Estimates, from a fitted model

For each compound: ML-estimated total thermal conductivity [W/(m K)]; ML-estimated isotropic shear modulus [gigapascals]; ML-estimated average atomic volume [Å³]; ML-estimated Debye temperature [kelvin]; ML-estimated bulk modulus [GPa]
CaFe0.35Co1.65As2 | 9 41.8 16.57 270 66
InTl | 51 5.4 27.4 86 34.4
K2Cu2GeS4 [C2/c] | 1.2 17.6 22.3 260 34.1
BeAl1.99Cr0.01O4 | 31 162 8.13 1100 246
LaN2 | 10 64 14.38 390 123
Ca5Pr2C2O12 | 1.7 41.1 13.50 420 94
TbSb0.6As0.4 [Fm-3m] | 9 44.5 27.5 260 71
Mn0.03Al2Fe0.09Si1.2Ge1.8Pb2.88O12 | 1.9 46.5 13.19 380 93
I3LuO9 | 1.2 22.6 15.03 240 40.9
MgGa2Te4 | 2.1 16.2 31.2 190 30.4
Zn0.73Mg0.27S | 6.1 28.0 20.5 340 71
Sn0.08Tc0.92O2 | 10 88 10.79 540 209
LiY0.97Er0.03F4 [I41/a] | 5.4 35.6 11.97 430 81
Zr0.8Ti0.2CoSb | 12 80 18.27 390 133
CrP3Si3 | 6.1 63 16.34 530 87
BaIn2PbS6 | 0.74 23.8 24.5 230 46.1
CeInOTe2 | 0.9 18.5 26.2 170 44.6
LiY0.43Lu0.57F4 | 4.1 36.5 11.77 380 85
GeNb2O6 | 2.6 63 12.20 460 130
ZnSnS | 17 25.5 23.2 260 55
Sc0.09Al0.91N | 12 108 10.76 880 193
InRbTe2 | 0.9 11.0 36.9 140 17.4
Sb2Te1.7Se1.3 [R-3m] | 1.1 19.8 29.6 180 43.3
Li5ScSe4 | 2.5 26.4 19.14 330 39.4
Cl2O5 | 2.2 7.2 15.87 210 10.7
As5Pr4Zn2 | 1.5 40.8 24.5 270 70
CrB0.25Au0.75 | 13 66 13.74 290 165
CdCl [F-43m] | 1.4 8.7 26.3 150 23.5
Na8S6Si | 1.5 14.6 22.0 320 31.1
RbI0.8Br0.2 | 1.6 5.3 47.2 110 12.0
C2OSe2 [R-3m] | 2.4 6.5 19.40 170 11.9
Pb0.5Sn0.5O | 3.0 23.9 18.60 240 31.0